ML-r²SCAN gives the (100) surface of GaBO3 in C2/c an ionization potential of 7.36 eV.
ML-r²SCAN+rVV10 gives a (11-1)-oriented C₂O₄Sn surface in No. 15 an ionization potential of 6.35 eV.
ML-r²SCAN predicts that a (001)-oriented Cs₂Ge₃La₂O₁₀ surface in No. 139 has an ionization potential of 3.28 eV.
ML-r²SCAN predicts that a (011)-oriented Al₂BaO₄ surface in No. 40 has an ionization potential of 4.82 eV.
ML-r²SCAN+rVV10 gives a (010)-oriented BiLiSr₄Te₃ surface in No. 62 an ionization potential of 3.76 eV.
ML-r²SCAN gives a (001)-oriented Cd₅Mg₃O₁₆Pt₄ surface in No. 3 an ionization potential of 5.09 eV.
ML-r²SCAN predicts that a (100)-oriented In₃S₆Sc surface in No. 15 has an ionization potential of 6.53 eV.
ML-r²SCAN gives a (210)-oriented In₂Mg₂Nd₂O₁₀Si surface in No. 60 (remark: 4f levels left out) an ionization potential of 5.92 eV.
ML-r²SCAN gives a (010)-oriented FeGaGeN₄Sc surface in No. 7 an ionization potential of 3.72 eV.
ML-r²SCAN predicts that a (001)-oriented Br₄SrZn surface in No. 88 has an ionization potential of 7.46 eV.
ML-GGA-PBEsol gives the (001) surface of ZnGa2Se4 in P-42m an ionization potential of 5.56 eV.
ML-r²SCAN predicts that a (101)-oriented FeO₄Y₂ surface in No. 130 has an ionization potential of 3.48 eV.
ML-r²SCAN gives the (010) surface of Na3VO3Se in Pmn21 an ionization potential of 4.88 eV.
ML-r²SCAN gives a (001)-oriented AsNb₃O₁₂Y₂ surface in No. 4 an ionization potential of 7.30 eV.
ML-r²SCAN gives the (211) surface of Rb2HfBr2F4 in I4/mmm an ionization potential of 6.83 eV.
ML-r²SCAN predicts that a (10-11)-oriented O₈Pd₃Si surface in No. 166 has an ionization potential of 6.42 eV.
ML-GGA-PBEsol gives a (102)-oriented As₂HLa₂N₃Si₂ surface in No. 4 an ionization potential of 3.87 eV.
ML-r²SCAN gives a (110)-oriented AlCa₂ScSe₅ surface in No. 36 an ionization potential of 5.62 eV.
ML-r²SCAN gives the (001) surface of Na2ZrTe3 in C2/m an ionization potential of 3.30 eV.
ML-r²SCAN gives the (001) surface of In2Fe3O7 in P21/m an ionization potential of 4.61 eV.
ML-r²SCAN+U predicts that a (0001)-oriented Li₃O₄V surface in No. 164 has an ionization potential of 6.35 eV.
ML-r²SCAN predicts that a (010)-oriented CaN₆Ti₄ surface in No. 12 has an ionization potential of 4.45 eV.
ML-r²SCAN+rVV10 gives a (11-20)-oriented CsH₆IrZn surface in No. 149 an ionization potential of 5.16 eV.
ML-r²SCAN predicts that the (201) surface of C14H4N2O8Zn2 in P42/mnm has an ionization potential of 6.66 eV.